Estimates from a network trained on simulations for materials that may not exist.

niobium monoselenide (#166)
functional: ML-PBEsol
intrinsic resistivity at 300 K: 100 μΩ·cm

GaTe4 (#124)
functional: ML-PBEsol+SOC
intrinsic resistivity at 300 K: 62 μΩ·cm

Cu21Sn3O32 (#72)
functional: ML-r²SCAN
intrinsic resistivity at 300 K: 67 μΩ·cm

CrTaN2 (#187)
functional: ML-r²SCAN
intrinsic resistivity at 300 K: 40 μΩ·cm

BaRh2P2 (I4/mmm)
functional: ML-r²SCAN
intrinsic resistivity at 300 K: 35 μΩ·cm

ScTc3C3N (#25)
functional: ML-PBEsol
intrinsic resistivity at 300 K: 32 μΩ·cm

ZrAg2 (#191)
functional: ML-PBEsol+SOC
intrinsic resistivity at 300 K: 19 μΩ·cm

Li2BaZn (#160)
functional: ML-PBEsol
intrinsic resistivity at 300 K: 47 μΩ·cm